ML estimates for materials that may not exist.

[ML-r²SCAN] Bi3ScO6 (bismuth scandium oxide) (space group Pnma): electron effective mass = 0.71 mₑ
[ML-r2SCAN+rVV10] Ga4GeTe9Ti (space group Pnma): electron effective mass = 1.05 mₑ